Compound	Symmetry	Functional	Predicted VBM–CBM gap [eV]
CdInGaSe2S2	P-1, No. 2	ML-r²SCAN	1.86
Sc6PN2S3	C2/m, No. 12	ML-r²SCAN	0.00
K2Ba2(O2)3	I213, No. 199	ML-r²SCAN+U	3.05
GeW2Ni2S8	Imm2, No. 44	ML-r²SCAN+rVV10	0.34